Machine-learning estimates, not calculations

{"compound": "4H-silicon carbide", "system": "complex of Sb incorporated on the C sublattice and vanadium incorporated on the Si sublattice", "method": "ML-predicted HSE06", "association energy (Fermi energy at the conduction band edge, isolated defects minus complex) [eV]": 1.27}
{"compound": "InGaZnO4", "space_group": "P2/m", "system": "lutetium migration by the interstitial mechanism, ordered crystalline, charge +3", "method": "surrogate r2SCAN", "migration barrier [eV]": 1.53}
{"compound": "zinc-blende GaAs", "space_group": "F-43m", "system": "Hf substituting for Ga paired with W substituting for Ga", "method": "ML-HSE06", "pair binding energy (Hf_Ga(+1) + W_Ga(+1) → Hf_Ga–W_Ga(+2)) [eV]": -0.09}
{"compound": "θ-Al2O3", "system": "interstitially diffusing P, q = +1", "method": "surrogate HSE06", "rate-limiting migration barrier [eV]": 0.66}